compound	space group	theory	shear modulus [GPa]
tetragonal Mo2Al	No. 136	ML-r2SCAN	115